Rough figures, taken from calculations and perturbed at random

InP, interstitial H atom carrying total charge +1, zinc-blende
functional: approximate HSE06
kinetic barrier to long-range diffusion (in all three dimensions): 0.91 eV

SnO2, substitutional Si on the Sn sublattice diffusing with a Sn vacancy, q = -4, rutile
functional: approximate r2SCAN
kinetic barrier to long-range diffusion (along [0 0 1]): 2.34 eV

TiO2 (P42/mnm), +1 state of K in interstitial configuration, rutile
functional: approximate HSE06
diffusion barrier (along [0 0 1]): 1.3 eV

Ga2O3 (C2/m), B in interstitial configuration in charge state +3, β-phase
functional: approximate r2SCAN
energy barrier for diffusion (excluding formation) (along [0 1 0]): 0.82 eV

In2O3 (Ia-3), migration of interstitial Cl, bixbyite, charge -1
functional: approximate r2SCAN
kinetic barrier to long-range diffusion (in all three dimensions): 1.64 eV

BN (P63/mmc), migration of interstitial ruthenium, hexagonal, charge +2
functional: approximate r2SCAN
migration barrier (within the (0 0 1) plane): 2.52 eV